Within ML-r2SCAN+rVV10, tetragonal AuFeInTe₄ (P4₁22) is found to have a predicted band gap of 0.0 eV. Within ML-r²SCAN, fluorine in molybdenum at 900 K is found to have a free energy of segregation to grain boundaries of -2.6 eV. orthorhombic FrCdAgTe₂S₆ (Cmme) was studied in ML-r2SCAN+rVV10, where its mean electron mass equals 0.9 electron masses. Within ML-HSE, a-MgO-La₂O₃-Ta₂O₅ (25.7 mol% La₂O₃ and 9.5 mol% Ta₂O₅, balance MgO) (remark: a learned potential made the glass) is found to have a predicted gap with tail states of 4.9 eV.